Estimated by a model fitted to DFT

{"formula": "orthorhombic Ag2SO4(001) on top of cubic Rb2Se(111)", "xc": "ML-estimated r2SCAN+rVV10", "interfacial work of separation [J/m²]": 0.4}
{"formula": "hexagonal TiB2(0001) on top of monoclinic BiVO4(110)", "xc": "ML-estimated r2SCAN+rVV10", "remark": "this method failed a lab check: work of separation", "interfacial work of separation [J/m²]": 3.7}
{"formula": "cubic HfRu(100) on top of cubic LaRh2(100)", "xc": "ML-estimated r2SCAN+rVV10", "interfacial work of separation [J/m²]": 4.5}
{"formula": "TaN(11-20) [P-6m2] on top of cubic PtAl(111)", "xc": "ML-estimated r2SCAN+rVV10", "interfacial work of separation [J/m²]": 3.5}
{"formula": "cubic TbHg(100) on top of tetragonal BaWO4(001)", "xc": "ML-estimated r2SCAN+rVV10", "remark": "this method failed a lab check: work of separation", "interfacial work of separation [J/m²]": 1.4}
{"formula": "Au(001) deposited on TiO2(101) (anatase type)", "xc": "ML-estimated r2SCAN+rVV10", "remark": "this method failed a lab check: a work of adhesion's change between two substrates", "interfacial work of separation [J/m²]": 0.5}
{"formula": "Fm-3m Ir(111) on P-1 Mg2V2O7(010)", "xc": "ML-estimated r2SCAN+rVV10", "remark": "this method failed a lab check: work of separation", "interfacial work of separation [J/m²]": 1.1}
{"formula": "P21/m ZrTe3(001) on Im-3m Ta(100)", "xc": "ML-estimated r2SCAN+rVV10", "interfacial work of separation [J/m²]": 2.6}
{"formula": "RuAl(110) deposited on rock salt-type KCl(001)", "xc": "ML-estimated r2SCAN+rVV10", "remark": "this method failed a lab check: a work of adhesion's change between two substrates", "interfacial work of separation [J/m²]": 0.4}
{"formula": "tetragonal V3B2(100) on top of orthorhombic TaB(001)", "xc": "ML-estimated r2SCAN+rVV10", "interfacial work of separation [J/m²]": 5.2}
{"formula": "Im-3m W(110) on Imma BaAg2(112)", "xc": "ML-estimated r2SCAN+rVV10", "interfacial work of separation [J/m²]": 2.5}
{"formula": "I4/mcm Ni2B(110) on P2/c InNbO4(010)", "xc": "ML-estimated r2SCAN+rVV10", "remark": "this method failed a lab check: work of separation", "interfacial work of separation [J/m²]": 1.9}